A fitted model's guesses for materials that may not exist (not first-principles results).

ML-DFT-r2SCAN run on InTmSrO₄ (Pmc2₁) finished: volume = 13.8 Å³ per atom
ML-DFT-r2SCAN run on Nb₂TiZrLa₄O₆N₆ (P1) finished: volume = 13.4 Å³ per atom
ML-DFT-r2SCAN run on Pt₉YLa₂ (R3̄m) finished: volume = 19.0 Å³ per atom
ML-DFT-PBEsol run on InZn₃Sc₂ (Fmmm) finished: volume = 18.0 Å³ per atom